{"compound": "SiGe with an amorphous SiO1.71N0.19 overlayer", "method": "ML-r2SCAN with hybrid band edges", "remark": "a learned potential made the glass; this method failed a lab check", "electron barrier [eV]": 3.45}
{"compound": "GaN with an amorphous SixZr1−xO2 (x = 0.7) overlayer", "method": "ML-r2SCAN with hybrid band edges", "remark": "a learned potential made the glass; this method failed a lab check", "electron barrier [eV]": 3.18}
{"compound": "Si3Ge with an amorphous Ga0.7La0.3O1.5 overlayer", "method": "ML-r2SCAN with hybrid band edges", "remark": "a learned potential made the glass; this method failed a lab check", "electron barrier [eV]": 0.69}
{"compound": "MoSe2 monolayer with an amorphous Nb0.6Si0.4O2.3 overlayer", "method": "ML-r2SCAN with hybrid band edges", "remark": "a learned potential made the glass; this method failed a lab check", "electron barrier [eV]": 0.16}